# ML estimates (not first-principles results)

single-layer MoS2 on a Tl(10-10) electrode by ML-r2SCAN+rVV10 with HSE06 band edges (remark: this method failed a lab check) -> electron injection barrier 0.24 eV
amorphous 77Al2O3·14.2ZrO2·8.8SiO2 by ML-r2SCAN with HSE06's shift (remark: a learned potential made the glass; this method failed a lab check) -> predicted Tauc band gap 5.71 eV
CZSiS (Pc), aluminum incorporated on the zinc sublattice, in the growth that favours it most by ML-r2SCAN with HSE06 band edges (remark: further charges may be stable) -> formation energy (EF = Eg/2) 0.87 eV
Ca2Co(BO3)2 (C2/m) by ML-r2SCAN+U (remark: without LO-TO splitting) -> maximum zone-center phonon frequency (no LO-TO splitting) 1297 cm-1